Output of a DFT surrogate.

When Y2Co2Se5 (Cm) is calculated with ML-r2SCAN (remark: without LO-TO splitting), the maximum zone-center phonon frequency (no LO-TO splitting) is 243 cm-1. We ran ML-r2SCAN on CrVS$_3$ (P2$_1$/m, #11) (remark: without LO-TO splitting) and found that its maximum zone-center phonon frequency (no LO-TO splitting) is 396 cm-1.